Machine-learning estimates, not calculations

We ran ML-predicted r²SCAN+rVV10 on Ag(111) on top of MgSiN2(100) (remark: this method failed its lab check) and found that its work of separation (WoS) is 1.29 J m⁻².
When C15 LuIr2(111) covered by fcc Cu(111) is calculated with ML-predicted r²SCAN+rVV10, the work of interfacial separation is 3.51 J m⁻².
We ran ML-predicted r²SCAN+rVV10 on cubic KBr(100) covered by rhombohedral Ga3PO7(11-20) and found that its work of interfacial separation is 1.13 J m⁻².
We ran ML-predicted r²SCAN+rVV10 on R-3m Bi(01-12) on I4/mcm CuAl2(101) and found that its work of interfacial separation is 1.29 J m⁻².
When P63/mmc MoS2(0001) on I4/mmm Ba4Sb2O(001) is calculated with ML-predicted r²SCAN+rVV10, the work of interfacial separation is 0.49 J m⁻².
We ran ML-predicted r²SCAN+rVV10 on orthorhombic Ag3AsS4(010) covered by hexagonal CuS(0001) (remark: this method failed a lab check: work of separation) and found that its work of interfacial separation is 0.73 J m⁻².
We ran ML-predicted r²SCAN+rVV10 on P-62m Pt2Ge(10-10) on Cmcm BaPd(010) and found that its work of interfacial separation is 1.91 J m⁻².
When half-Heusler ZrCoBi(110) covered by marcasite-type NiSb2(010) is calculated with ML-predicted r²SCAN+rVV10 (remark: this method failed a lab check: work of separation), the work of interfacial separation is 1.56 J m⁻².
We ran ML-predicted r²SCAN+rVV10 on Pnma NiGe(011) on Fm-3m Au(111) and found that its work of interfacial separation is 2.05 J m⁻².
We ran ML-predicted r²SCAN+rVV10 on cubic BeS(110) covered by cubic AgCl(110) and found that its work of interfacial separation is 0.58 J m⁻².
We ran ML-predicted r²SCAN+rVV10 on bcc Li(100) covered by hexagonal NiAs(10-10) and found that its work of interfacial separation is 2.31 J m⁻².
When Fd-3m Ge(110) on Fm-3m LuN(100) is calculated with ML-predicted r²SCAN+rVV10, the work of interfacial separation is 0.97 J m⁻².